Nb(110)/Ir(111) junction by ML-r2SCAN+rVV10 (remark: this method failed a lab check) -> work of separation (WoS) 6.1 J m⁻²
ScMgGeP3 (R3m, #160) by ML-r2SCAN+rVV10 -> elastic shear modulus 35 GPa
Cmcm YBO3(100) on P42/mnm SnO2(100) by ML-r2SCAN+rVV10 (remark: this method failed a lab check) -> work of separation (WoS) 1.3 J m⁻²
junction between In0.25Al0.0625Ga0.6875As and InP0.875As0.125 on InP(001) by ML-HSE06 + SOC (remark: this method failed a lab check) -> hole barrier from In0.25Al0.0625Ga0.6875As into InAs0.125P0.875 0.4 eV
NaCuAsO4 (P21/c), (31-1) surface, from the bulk band edges by ML-HSE06 -> valence band maximum below the vacuum level 7.9 eV
HfO2 with a CoLa metal gate by ML-r2SCAN (remark: a learned potential made the glass) -> W_sep (unrelaxed) 2.6 J m⁻²
K4Na2BiSb (P-6m2, #187) by ML-r2SCAN+rVV10 -> average electron effective mass 0.13 m_e
AlCu14Au (P4/mmm, #123) by ML-r2SCAN -> free-carrier plasma frequency 7.3 eV